Neural-network predictions for materials that may not exist (not calculations):

[ML-HSE06 with spin–orbit coupling] InAs/In₀.₃₇₅Ga₀.₆₂₅P interface grown on InP(001) (remark: this method failed a lab check): electron barrier from the first layer into the second layer = 0.67 eV
[ML-HSE06 with spin–orbit coupling] In0.6875Ga0.3125As0.5625P0.4375/In0.8125Ga0.1875As0.8125Sb0.1875 on In0.75Al0.25As(001) (remark: this method failed a lab check): electron barrier from the first layer into the second layer = -0.19 eV
[ML-HSE06 with spin–orbit coupling] InAs₀.₈₇₅Sb₀.₁₂₅/In₀.₃₇₅Al₀.₆₂₅As interface grown on In₀.₀₆₂₅Ga₀.₉₃₇₅As(001) (remark: this method failed a lab check): electron barrier from the first layer into the second layer = 0.89 eV
[ML-HSE06 with spin–orbit coupling] In₀.₈₇₅Al₀.₁₂₅As₀.₅₆₂₅P₀.₄₃₇₅/MgSe₀.₈₁₂₅Te₀.₁₈₇₅ interface grown on InP(001) (remark: this method failed a lab check): electron barrier from the first layer into the second layer = 0.84 eV
[ML-HSE06 with spin–orbit coupling] In0.5625Ga0.4375As/MgS0.75Te0.25 on InP(001) (remark: this method failed a lab check): electron barrier from the first layer into the second layer = 1.20 eV
[ML-HSE06 with spin–orbit coupling] In₀.₆₂₅Ga₀.₃₇₅As₀.₉₃₇₅P₀.₀₆₂₅/GaAs₀.₅₆₂₅P₀.₃₁₂₅Sb₀.₁₂₅ interface grown on GaP(001) (remark: this method failed a lab check): electron barrier from the first layer into the second layer = 0.56 eV
[ML-HSE06 with spin–orbit coupling] In₀.₅Ga₀.₅P/In₀.₁₈₇₅Al₀.₈₁₂₅As₀.₄₃₇₅P₀.₅₆₂₅ interface grown on GaAs(001) (remark: this method failed a lab check): electron barrier from the first layer into the second layer = -0.13 eV
[ML-HSE06 with spin–orbit coupling] Hg₀.₅₆₂₅Cd₀.₄₃₇₅S/Si₀.₄₀₆₂₅Ge₀.₅₉₃₇₅ interface grown on Al₀.₈₁₂₅Ga₀.₁₈₇₅As(001) (remark: this method failed a lab check): electron barrier from the first layer into the second layer = 0.90 eV
[ML-HSE06 with spin–orbit coupling] In₀.₃₁₂₅Al₀.₄₃₇₅Ga₀.₂₅N/GaP interface grown on ZnO(0001) (remark: this method failed a lab check): electron barrier from the first layer into the second layer = 0.23 eV
[ML-HSE06 with spin–orbit coupling] Hg0.5Zn0.5Te/CdS0.1875Se0.0625Te0.75 on MgTe(001) (remark: this method failed a lab check): electron barrier from the first layer into the second layer = 0.15 eV
[ML-HSE06 with spin–orbit coupling] Al₀.₂₅Ga₀.₇₅P/AlAs₀.₅P₀.₅ interface grown on GaAs(001) (remark: this method failed a lab check): electron barrier from the first layer into the second layer = -0.10 eV
[ML-HSE06 with spin–orbit coupling] Si₀.₉₃₇₅Sn₀.₀₆₂₅/Ge interface grown on Si(001) (remark: this method failed a lab check): electron barrier from the first layer into the second layer = 0.42 eV
[ML-HSE06 with spin–orbit coupling] In₀.₈₁₂₅Al₀.₁₈₇₅P/In₀.₇₅Al₀.₂₅As₀.₂₅P₀.₇₅ interface grown on InP(001) (remark: this method failed a lab check): electron barrier from the first layer into the second layer = -0.04 eV
[ML-HSE06 with spin–orbit coupling] CdS0.0625Te0.9375/CdS on Hg0.25Zn0.75Te(001) (remark: this method failed a lab check): electron barrier from the first layer into the second layer = -0.50 eV
[ML-HSE06 with spin–orbit coupling] GaAs₀.₆₂₅Sb₀.₃₇₅/MgS₀.₃₁₂₅Se₀.₆₈₇₅ interface grown on GaSb(001) (remark: this method failed a lab check): electron barrier from the first layer into the second layer = 0.86 eV
[ML-HSE06 with spin–orbit coupling] In₀.₄₃₇₅Al₀.₅₆₂₅As₀.₅₆₂₅P₀.₄₃₇₅/InP interface grown on InP(001) (remark: this method failed a lab check): electron barrier from the first layer into the second layer = -0.46 eV
[ML-HSE06 with spin–orbit coupling] In₀.₁₈₇₅Al₀.₆₂₅Ga₀.₁₈₇₅As₀.₃₇₅P₀.₆₂₅/In₀.₁₈₇₅Al₀.₈₁₂₅P interface grown on Al₀.₄₃₇₅Ga₀.₅₆₂₅As(001) (remark: this method failed a lab check): electron barrier from the first layer into the second layer = -0.23 eV
[ML-HSE06 with spin–orbit coupling] Si₀.₆₂₅Ge₀.₃₇₅/Si₀.₅Ge₀.₅ interface grown on Si₀.₂₅Ge₀.₇₅(001) (remark: this method failed a lab check): electron barrier from the first layer into the second layer = 0.12 eV
[ML-HSE06 with spin–orbit coupling] Hg₀.₃₁₂₅Zn₀.₆₈₇₅S₀.₁₈₇₅Se₀.₈₁₂₅/GaP₀.₆₈₇₅Sb₀.₃₁₂₅ interface grown on Si(001) (remark: this method failed a lab check): electron barrier from the first layer into the second layer = 0.65 eV
[ML-HSE06 with spin–orbit coupling] Al₀.₁₈₇₅Ga₀.₈₁₂₅Sb/Al₀.₆₈₇₅In₀.₃₁₂₅As₀.₈₁₂₅Sb₀.₁₈₇₅ interface grown on In₀.₅Al₀.₅As(001) (remark: this method failed a lab check): electron barrier from the first layer into the second layer = -0.13 eV
[ML-HSE06 with spin–orbit coupling] In0.1875Al0.125Ga0.6875N/Al0.8125Ga0.1875N on GaN(0001) (remark: this method failed a lab check): electron barrier from the first layer into the second layer = 1.39 eV
[ML-HSE06 with spin–orbit coupling] In₀.₈₇₅Ga₀.₁₂₅As/In₀.₅₆₂₅Ga₀.₄₃₇₅As₀.₉₃₇₅Sb₀.₀₆₂₅ interface grown on InP(001) (remark: this method failed a lab check): electron barrier from the first layer into the second layer = 0.12 eV
[ML-HSE06 with spin–orbit coupling] In0.875Ga0.125P/Si0.40625Ge0.53125Sn0.0625 on GaAs(001) (remark: this method failed a lab check): electron barrier from the first layer into the second layer = 0.06 eV
[ML-HSE06 with spin–orbit coupling] GaAs/Si₀.₅₆₂₅Ge₀.₄₃₇₅ interface grown on GaP₀.₆₂₅Sb₀.₃₇₅(001) (remark: this method failed a lab check): electron barrier from the first layer into the second layer = -0.26 eV